Learned estimates of DFT results for real and hypothetical materials (not calculations).

Within ML-r²SCAN, a-SiO$_{2}$/a-HfO$_{2}$ (oxide layer: 75% Mo + 25% Mg) (remark: a learned potential made the glass; this method failed a lab check; the HfO2 is largely crystalline) is found to have a ΔV$_{th}$ of -0.246 V.
Tl3VS2Se2 [Cmm2] was studied in ML-HSE, where its electronic dielectric constant equals 7.28.